Output of a DFT surrogate for real and hypothetical materials (not simulated directly).

[ML-r2SCAN] Ca6Zn2Sn [Pmn21]: daylight through a 10 nm film = 42.1 %
[ML-r2SCAN] Ga2Pt2Ge [Immm, no. 71]: daylight through a 10 nm film = 27.1 %
[ML-r2SCAN] LaCo6Zr4 [P-6m2]: daylight through a 10 nm film = 17.5 %
[ML-r2SCAN] V4MgIn2P [P-6m2, no. 187]: daylight through a 10 nm film = 20.4 %
[ML-r2SCAN] Nb7Mn3B8 [P6/mmm, no. 191]: daylight through a 10 nm film = 19.5 %
[ML-r2SCAN] Nb3Y4 [R-3m, no. 166]: daylight through a 10 nm film = 22.3 %
[ML-r2SCAN] BaSc3Al8 [R3m, no. 160]: daylight through a 10 nm film = 17.3 %
[ML-r2SCAN] Ba2PdAgSn4 [Amm2, no. 38]: daylight through a 10 nm film = 34.0 %
[ML-r2SCAN] Y4Hf12In3Pd6Pt3 [P4/mmm, no. 123]: daylight through a 10 nm film = 25.1 %
[ML-r2SCAN+rVV10] La8Bi2Se2SOF2 [P-1, no. 2]: daylight through a 10 nm film = 52.7 %
[ML-r2SCAN] Ni2RhSe4 [Imma, no. 74]: daylight through a 10 nm film = 26.5 %
[ML-r2SCAN] MoZn2Ga [P4/mmm]: daylight through a 10 nm film = 31.1 %
[ML-r2SCAN] CaSc3Zn8 [P3m1, no. 156]: daylight through a 10 nm film = 34.0 %
[ML-r2SCAN] La2Pd4Zn5 [Fmmm, no. 69]: daylight through a 10 nm film = 34.6 %
[ML-r2SCAN] Mn4As4Pd3Pt16Rh [P4/mmm, no. 123]: daylight through a 10 nm film = 16.9 %
[ML-r2SCAN+rVV10] Mg3N [P63/mcm]: daylight through a 10 nm film = 52.6 %
[ML-r2SCAN] La5ScTiCo10Pt2 [I-4m2, no. 119]: daylight through a 10 nm film = 20.0 %
[ML-r2SCAN] MgCoRu [Imma, no. 74]: daylight through a 10 nm film = 17.5 %
[ML-r2SCAN] Ti2RhAu3In4 [P-4m2, no. 115]: daylight through a 10 nm film = 22.0 %
[ML-r2SCAN] PdNi6Zn [P4/mmm, no. 123]: daylight through a 10 nm film = 22.3 %
[ML-r2SCAN] Sc5IrPt4 [P4/mmm]: daylight through a 10 nm film = 54.6 %
[ML-r2SCAN] Ti2AgGa3 [P-3, no. 147]: daylight through a 10 nm film = 25.3 %
[ML-r2SCAN] Hf3Zr2In2 [C2/m, no. 12]: daylight through a 10 nm film = 22.7 %
[ML-r2SCAN] SnCaCuGe3 [Fmmm]: daylight through a 10 nm film = 20.0 %